3C-SiC(100)/Ti2Ga interface | ML-r²SCAN with HSE06 band edges (remark: this method failed a lab check) | electron barrier 0.21 eV